Surrogate-model predictions (not first-principles results)

AlOxNy glass (O:N = 75:25) was studied in ML-r2SCAN with HSE06's shift (remark: a learned potential made the glass; this method failed a lab check), where its estimated E_Tauc equals 4.6 eV.
Sc(0001)/BeAl₂O₄(100) (olivine type) was studied in ML-r2SCAN+rVV10 with HSE06 band edges, where its ΦBn equals 3.7 eV.
the interface between AuZn and Si(001) was studied in ML-r2SCAN with HSE06 band edges (remark: this method failed a lab check), where its ΦBn equals 0.7 eV.
Within ML-r2SCAN meta-GGA, amorphous SiO2/HfO2 with an oxide layer of 75% Nb and 25% Pa (remark: a learned potential made the glass; this method failed a lab check; the HfO2 is largely crystalline) is found to have a Vth change of -0.22 V.